Machine-learning estimates, not calculations

Al(100) covered by TiO(20-1) by ML-r2SCAN+rVV10 → ideal work of separation (W_sep) 1.9 J/m²
Ag₂BaS₂(0001) covered by Zr₂N₂S(0001) by ML-r2SCAN+rVV10 → ideal work of separation (W_sep) 0.8 J/m²
K₃Sb(0001) covered by Ti₈C₅(0001) by ML-r2SCAN+rVV10 (remark: this method failed a lab check: work of separation) → ideal work of separation (W_sep) 0.7 J/m²
As₂Te₃(100) covered by BaCu₂S₂(100) by ML-r2SCAN+rVV10 → ideal work of separation (W_sep) 0.9 J/m²
Ru₅Si₃(010) covered by Tc(10-10) by ML-r2SCAN+rVV10 → ideal work of separation (W_sep) 4.7 J/m²
Al(001) deposited on Mo₅Si₃(101) by ML-r2SCAN+rVV10 (remark: this method has passed no lab check, and failed one on pairs that react) → separation work 3.3 J/m²
Ni₃Sn₄(100) covered by Lu(10-11) by ML-r2SCAN+rVV10 → ideal work of separation (W_sep) 3.6 J/m²
P6/mmm SrAg5(0001) on Pm-3m YPt3(111) by ML-r2SCAN+rVV10 → ideal work of separation (W_sep) 2.6 J/m²
KYS₂(0001) covered by GaP(111)B by ML-r2SCAN+rVV10 → ideal work of separation (W_sep) 0.7 J/m²
cubic GeTe(110) covered by BaSnO₃(110) by ML-r2SCAN+rVV10 → ideal work of separation (W_sep) 1.3 J/m²
W(110) deposited on W-terminated W₂B(001) by ML-r2SCAN+rVV10 (remark: this method has passed no lab check, and failed one on pairs that react) → separation work 6.6 J/m²
P-3m1 MgO2H2(0001) on Pnma CaTiO3(001) by ML-r2SCAN+rVV10 → ideal work of separation (W_sep) 0.5 J/m²
LiC(101) covered by cubic C(100) by ML-r2SCAN+rVV10 → ideal work of separation (W_sep) 1.1 J/m²
Pm-3m YAg(100) on P63/mmc NbSe2(0001) by ML-r2SCAN+rVV10 → ideal work of separation (W_sep) 3 J/m²
Ca₂PI(0001) covered by As(0001) by ML-r2SCAN+rVV10 (remark: this method failed a lab check: work of separation) → ideal work of separation (W_sep) 0.2 J/m²
Pm-3m YMg(110) on Cmcm YGe(001) by ML-r2SCAN+rVV10 → ideal work of separation (W_sep) 2 J/m²
SrRuO₃(100) covered by LaRu₂(100) by ML-r2SCAN+rVV10 → ideal work of separation (W_sep) 3.2 J/m²
SrAg₅(11-21) covered by NbIr₃(111) by ML-r2SCAN+rVV10 → ideal work of separation (W_sep) 2.8 J/m²
SrSe(100) covered by CaPtO₃(011) by ML-r2SCAN+rVV10 → ideal work of separation (W_sep) 1.2 J/m²
Co₂Al₉(001) covered by Cu₃Au(111) by ML-r2SCAN+rVV10 → ideal work of separation (W_sep) 2.9 J/m²
hexagonal GaN(10-10) covered by SnO₂(100) by ML-r2SCAN+rVV10 → ideal work of separation (W_sep) 0.9 J/m²
InF₃(0001) covered by Cu(110) by ML-r2SCAN+rVV10 (remark: this method failed a lab check: work of separation) → ideal work of separation (W_sep) 0.9 J/m²
NbIr₃(100) covered by ErMg(111) by ML-r2SCAN+rVV10 → ideal work of separation (W_sep) 4.5 J/m²
WSi₂(101) covered by TbZn(110) by ML-r2SCAN+rVV10 → ideal work of separation (W_sep) 3.1 J/m²